# Values estimated by a neural network for materials that may not exist (not first-principles results)

ML-r²SCAN run on fluorite-type AuIn2 (111) surface finished: work function Φ = 4.10 eV
ML-r2SCAN with HSE06 band edges run on VB deposited on GaAs(110) (remark: this method failed a lab check) finished: Schottky barrier Φn = 0.48 eV
ML-r²SCAN run on AlGaTePd6Rh2 (space group No. 25) finished: B0 = 174 GPa
ML-r²SCAN run on Ru host with V solute at T = 650 K finished: grain boundary segregation free energy = -0.18 eV
ML-r²SCAN run on amorphous In33P31Zn19Al17 oxide (remark: a learned potential made the glass) finished: ε(0) = 9.7
ML-RPBE run on Nb4GaC2 (10-10) surface (space group No. 194) finished: DFT-RPBE adsorption energy E_ads of O = -1.81 eV
ML-r2SCAN+rVV10 run on Pm-3m TmTl(110) on R-3c LaCuO3(01-12) (remark: this method failed a lab check) finished: work of separation W_sep = 6.18 J/m^2
ML-r2SCAN+rVV10 run on SrSm2S4 (321) surface (space group No. 122) finished: surface energy per unit area = 0.96 J/m^2